Surrogate-model predictions

crystal; theory; remark; result
Pmmn Cu3Al(001) on Fm-3m TaC(100); ML-predicted r²SCAN+rVV10; -; work of separation (WoS) 2.2 J/m2
Pb(111) on Li2O(111) (antifluorite structure); ML-predicted r²SCAN+rVV10; this method failed a lab check: a work of adhesion's change between two substrates; interfacial cleavage energy 0.4 J/m2
Ru₇B₃(112̄0) [P6₃mc] covered by Ir₃Si(101) [I4/mcm]; ML-predicted r²SCAN+rVV10; -; work of separation (WoS) 4.9 J/m2
ScAlN₂(010) [Pmc2₁] [wurtzite (10-10)] covered by Ti₃B₄(001) [Immm]; ML-predicted r²SCAN+rVV10; this method failed a lab check: work of separation; work of separation (WoS) 2 J/m2
Fm-3m Ag(111) on Cmcm ZrGe2(021); ML-predicted r²SCAN+rVV10; -; work of separation (WoS) 1.8 J/m2
NbAu₂(112̄0) [P6/mmm] covered by NiAl(110) [Pm3̄m]; ML-predicted r²SCAN+rVV10; -; work of separation (WoS) 3.7 J/m2
Y(0001) in contact with NbN(110); ML-predicted r²SCAN+rVV10; this method has passed no lab check, and failed one on pairs that react; interfacial cleavage energy 3.9 J/m2
TiNiSn(110) [F4̄3m] covered by Nb₄O₅(100) [P4₂/nmc]; ML-predicted r²SCAN+rVV10; this method failed a lab check: work of separation; work of separation (WoS) 3 J/m2